Predictions of a model fitted to DFT for possibly hypothetical materials (not calculations):

Compound	Functional	Remark	Work of separation with slabs frozen at the interface geometry [J/m^2]
AgRu on an amorphous Al₂O₃ substrate	ML-r2SCAN	a learned potential made the glass	0.58